Approximate values from a learned model for real and hypothetical materials:

[ML-r2SCAN+rVV10] PdGe (011)/YAs (100) [Fm-3m]: contact potential = 0.70 eV
[ML-r2SCAN+rVV10] Sn (100)/TiN (100): contact potential = 1.30 eV
[ML-r2SCAN+rVV10] Pt (111)/Cr3C2 (100): contact potential = 1.51 eV
[ML-r2SCAN+rVV10] PtSi (101)/Pd7Se2 (001): contact potential = 0.17 eV